Machine-learning estimates, not calculations

Within ML-estimated r2SCAN+rVV10, P63/mmc Tc(0001) on Fm-3m HfB12(110) is found to have an interface separation energy of 5.6 J/m^2.
R32 Ni3S2(10-11) on I-42m Cu2CdGeTe4(001) was studied in ML-estimated r2SCAN+rVV10 (remark: this method failed a lab check: work of separation), where its interface separation energy equals 0.6 J/m^2.
a film of TaP(001) on IrO2(110) was studied in ML-estimated r2SCAN+rVV10, where its interface separation energy equals 5.8 J/m^2.
Within ML-estimated r2SCAN+rVV10, a film of Cr5B3(001) on Ir3Si(001) is found to have an interface separation energy of 6.8 J/m^2.
Within ML-estimated r2SCAN+rVV10, a film of LaNi2(110) on TaB2(10-11) is found to have an interface separation energy of 3.2 J/m^2.
Within ML-estimated r2SCAN+rVV10, a film of NbAs(001) on TmTl(100) is found to have an interface separation energy of 3.2 J/m^2.
Within ML-estimated r2SCAN+rVV10, a film of PtCoO2(0001) on Nb5N6(0001) is found to have an interface separation energy of 4.1 J/m^2.
Fd-3m YIr2(110) on P-4m2 AlInAs2(100) [zincblende (110)] was studied in ML-estimated r2SCAN+rVV10 (remark: this method failed a lab check: work of separation), where its interface separation energy equals 2.6 J/m^2.
Within ML-estimated r2SCAN+rVV10, a film of PtGe2(110) on Co2FeAl(100) is found to have an interface separation energy of 3.6 J/m^2.
Within ML-estimated r2SCAN+rVV10, a film of TiAl3(001) on BaZrO3(100) (remark: this method failed a lab check: work of separation) is found to have an interface separation energy of 1.5 J/m^2.
P4/mmm CuAu(101) on I4/mcm Hf2Si(001) was studied in ML-estimated r2SCAN+rVV10, where its interface separation energy equals 3.7 J/m^2.
Within ML-estimated r2SCAN+rVV10, a film of LiPb(01-12) on Pt2Ge3(100) is found to have an interface separation energy of 1.7 J/m^2.
a film of AgInSe2(101) on KInTe2(211) was studied in ML-estimated r2SCAN+rVV10, where its interface separation energy equals 0.5 J/m^2.
Within ML-estimated r2SCAN+rVV10, Cmcm NiB(010) on R-3m Ba3As2O8(0001) (remark: this method failed a lab check: work of separation) is found to have an interface separation energy of 0.4 J/m^2.
P4/nmm SmSF(001) on Fdd2 Ag2O3(010) was studied in ML-estimated r2SCAN+rVV10, where its interface separation energy equals 1.7 J/m^2.
P63/mmc AuSn(10-10) on Pnma Cr3C2(101) was studied in ML-estimated r2SCAN+rVV10, where its interface separation energy equals 2.3 J/m^2.